These calculated values have been blurred a little, so none is exact

1. α-quartz SiO2, nearest-neighbor pair of substitutional phosphorus on the silicon sublattice and substitutional germanium on the silicon sublattice: approximate HSE06 (remark: the host may rearrange around Ge_Si–P_Si(-1)) binding energy (positive if they attract) (Fermi level at the conduction band's bottom) 0.06 eV
2. β-Ga2O3, single Be atom replacing Ga and a single S atom replacing O on neighbouring sites: approximate HSE06 (remark: S_O(+4) may not be converged; the host may rearrange around S_O(+4)) association energy for Be_Ga(-1) + S_O(+4) → Be_Ga–S_O(+3) 2.49 eV
3. wurtzite ZnO (P63mc), Ag substituting for Zn next to substitutional Cl on the O sublattice: approximate HSE06 binding energy (attraction positive) for Ag_Zn(0) + Cl_O(+1) → Ag_Zn–Cl_O(+1) 0.38 eV
4. monoclinic ZrO2 (P21/c), nearest-neighbour pair of the Si-on-Zr substitution and Mg substituting for Zr: approximate HSE06 (remark: some electrons of Mg_Zr–Si_Zr(-3) may be the host's own) binding energy for Mg_Zr(-2) + Si_Zr(-1) → Mg_Zr–Si_Zr(-3) 0.39 eV